Surrogate-model predictions

2H-MoS2 (P63/mmc), N on S's site next to interstitial Mn by ML-predicted HSE06 → neutral-state association energy 2.09 eV
cuprite (Cu2O), single N interstitial paired with substitutional Mg on the Cu site at nearest-neighbour distance by ML-HSE06 → binding energy for all-neutral constituents 2.02 eV